{"formula": "PtTe/single-layer WSSe (S side down) junction", "xc": "ML-r²SCAN+rVV10 with HSE06 band edges", "remark": "this method failed a lab check", "Φ_Bn [eV]": 0.82}
{"formula": "scandium orthoborate", "sg": "R-3c", "case": "Be at the B position", "xc": "ML-r²SCAN with HSE06 band edges", "remark": "further charges may be stable", "charge-state transition level (0/1-) referenced to the VBM [eV]": 1.39}